Estimated by a model fitted to DFT

Ta3N5(110) with a Tl(0001) overlayer
functional: ML-r2SCAN+rVV10
remark: this method failed its lab check
work of separation: 0.83 J/m²

Mo(110) on ZrO2(001) (baddeleyite structure)
functional: ML-r2SCAN+rVV10
remark: this method failed a lab check: a work of adhesion's change between two substrates
work of separation: 2.23 J/m²